monoclinic As₂Ti₃Co₂ (C2/m) by ML-r2SCAN → ρ × λ (best axis) 20.8 ×10⁻¹⁶ Ω m²
tetragonal LiBTe₂ (I4/mcm) by ML-r2SCAN+rVV10 shifted to the HSE06 gap → E_onset (direct absorption, α = 1/μm) 2.42 eV
HfZn2Pd2 (I4/mmm) by ML-r2SCAN → interband contribution to ε2 at 3 eV 10.8
Ag2TiS3 (P31m) by ML-r2SCAN+rVV10 → A^U 4.5
tetragonal Al₃PdRu₂ (P4/mmm) by ML-r2SCAN → highest plasma frequency ωp in any direction 5.94 eV
cubic Ga₇Mn₂ScGeO (F4̄3m) by ML-r2SCAN → interband contribution to ε2 at 1.25 eV 36.8
tetragonal Sr₃RaS₄(110) surface (P4/mmm), from the bulk band edges by ML-HSE06 → electron affinity χ 1.70 eV
trigonal Mo₂ZnBaO₈ (P3̄m1) by ML-r2SCAN → total intensity of the IR-active modes 8020 km/mol
tetragonal Hf₄Ag₃La (P4/mmm) by ML-r2SCAN → ρ0 × λ 16.5 ×10⁻¹⁶ Ω m²
monoclinic W₂GdCsO₈ (C2/c) by ML-r2SCAN+U → energy by which FM order is favored over the best competing order 0 meV per magnetic atom
cubic AuCu₄Gd (F4̄3m) by ML-PBEsol → crystal density 11.6 g/cm³
tetragonal Al₅IrHf (P4/mmm) by ML-r2SCAN → Poisson ratio (ν) 0.252